Output of a DFT surrogate for known or invented materials (not simulated directly).

Q: What does ML-r2SCAN meta-GGA give for Al3Ti on amorphous HfO2 with 7 O/nm² between them (remark: a learned potential made the glass; this method failed a lab check)?
A: The Φ_m,eff is 3.5 eV.

Task: estimate the ML-r2SCAN meta-GGA result for a-Al2O3 covered by AuTc (remark: a learned potential made the glass; this method failed a lab check).
Answer: Φ_m,eff 4.7 eV

Task: estimate the ML-r2SCAN meta-GGA result for a-SiO2 covered by crystalline AuNb (remark: a learned potential made the glass; this method failed a lab check).
Answer: Φ_m,eff 4.3 eV

Task: estimate the ML-r2SCAN meta-GGA result for a-SiO2 covered by crystalline W3MoN4 (remark: a learned potential made the glass; this method failed a lab check).
Answer: Φ_m,eff 5.0 eV